Estimated by a model fitted to DFT

Calculations on an I atom occupying an O site paired with a Ti_Ga substitution in β-Ga2O3 (C2/m) with ML-estimated HSE06 yield a neutral complex dissociation energy of 0.04 eV.

With ML-HSE06, we obtain for interstitial H next to a Si_i interstitial in zinc-blende SiGe (an ordered alloy) a stabilization energy of the pair in H_i(-1) + Si_i(+2) → H_i–Si_i(+1) of 2.06 eV.

Calculations on a vacancy on the Zr site beside P substituting for Zr in monoclinic ZrO2 (P21/c) with surrogate HSE06 yield a binding energy of the complex formed via P_Zr(+1) + v_Zr(-4) → P_Zr–v_Zr(-3) of 2.02 eV.

With ML-estimated HSE06, we obtain for a nearest-neighbor pair of a Cr interstitial and substitutional Be on the Si sublattice in β-Si3N4 a binding energy (positive if they attract) (Fermi level at mid-gap) of 2.24 eV.

Calculations on a single Li atom replacing La in the first coordination shell of one Sc atom in place of a host La atom in hexagonal La2O3 (P-3m1) with estimated HSE06 yield a E_B (neutral) of 0.49 eV.

Calculations on a nearest-neighbor pair of interstitial K and a P_Mo substitution in bulk 2H-MoS2 with ML-estimated HSE06 yield a pair binding energy for a Fermi level at the conduction band's bottom of 0.71 eV.

Calculations on the Al-on-W substitution with the Si-on-S substitution as its nearest neighbour in 2H-WS2 (P63/mmc) with ML-HSE06 yield a neutral complex dissociation energy of 0.74 eV.

Calculations on one Ga atom in place of a host Y atom paired with Ga occupying one Y site at nearest-neighbour distance in cubic Y2O3 with ML-HSE06 yield a binding energy (positive if they attract) (Ga_Y(0) + Ga_Y(0) → Ga_Y–Ga_Y(0)) of 0.34 eV.

Calculations on substitutional sulfur on the oxygen sublattice paired with interstitial fluorine in polar orthorhombic HfO2 with estimated HSE06 yield a binding energy (Fermi level at the host's own trapped hole's level) of 0.95 eV.

With estimated HSE06, we obtain for P on O's site next to Sn on In's site in InGaZnO4 (P2/m) (an ordered alloy) a stabilization energy of the pair in P_O(-1) + Sn_In(+1) → P_O–Sn_In(0) of 0.57 eV.

With estimated HSE06, we obtain for a B atom occupying a C site paired with Pt substituting for Si in 4H-SiC (P63mc) a binding energy (positive if they attract) (B_C(-1) + Pt_Si(-1) → B_C–Pt_Si(-2)) of -0.15 eV.

Calculations on the K_i-O_i complex in α-quartz SiO2 with ML-HSE06 yield a complex binding energy for total charge +2 of -0.76 eV.

Calculations on the B monovacancy in the first coordination shell of one Cl atom in place of a host N atom in cubic BN with estimated HSE06 yield a binding energy associated with Cl_N(+2) + v_B(-1) → Cl_N–v_B(+1) of 5.05 eV.

With ML-predicted HSE06, we obtain for Sc on Ca's site next to interstitial N in alpha-CaF2 an energy lowering upon pairing, Sc_Ca(0) + N_i(-1) → Sc_Ca–N_i(-1) of 0.56 eV.

With estimated HSE06, we obtain for Cl occupying one O site paired with substitutional Ga on the Ti site at nearest-neighbour distance in rutile TiO2 a complex binding energy, Cl_O(+3) + Ga_Ti(-1) → Cl_O–Ga_Ti(+2) of 0.54 eV.

With ML-estimated HSE06, we obtain for a complex of a P_O substitution and a N atom at an interstitial site in HfZrO4 (Pc) (an ordered alloy) a binding energy (positive if they attract) (Fermi level at mid-gap) of 1.67 eV.

Calculations on substitutional Ge on the C sublattice paired with a Zr atom occupying a C site in diamond with ML-predicted HSE06 yield an energy gain upon Ge_C(0) + Zr_C(0) → Ge_C–Zr_C(0) of -2.17 eV.

With estimated HSE06, we obtain for the Al_Ge-In_Ge complex in germanium a pair binding energy (Al_Ge(-1) + In_Ge(-1) + 2 h⁺ → Al_Ge–In_Ge(0)) of -0.12 eV.

Calculations on Lu on W's site next to a vacancy of W in 2H-WSe2 (P63/mmc) with ML-estimated HSE06 yield a reaction energy gain for Lu_W(+1) + v_W(0) → Lu_W–v_W(+1) of 2.13 eV.

With ML-estimated HSE06, we obtain for the Be_i-Be_i complex in Si-I a charge-conserving binding energy for Be_i(0) + Be_i(0) → Be_i–Be_i(0) of 1.06 eV.

Calculations on the first-neighbour pair formed by one W atom in place of a host Ge atom and the Hf-on-Ge substitution in rutile GeO2 with ML-HSE06 yield a binding energy (positive if they attract) (Hf_Ge(0) + W_Ge(0) → Hf_Ge–W_Ge(0)) of 0.25 eV.

With ML-HSE06, we obtain for one Mn atom in an interstitial position next to an interstitial Cu atom in bixbyite Sc2O3 a binding energy (positive if they attract) (Cu_i(-1) + Mn_i(0) → Cu_i–Mn_i(-1)) of 0.73 eV.

With estimated HSE06, we obtain for a complex of Al replacing a Ga atom and Ga on the As site in zinc-blende GaAs (F-43m) a binding energy of the neutral pair of 0.23 eV.

With ML-HSE06, we obtain for Cd on Al's site next to Ge on Al's site in α-Al2O3 a binding energy (Fermi level at mid-gap) of 0.63 eV.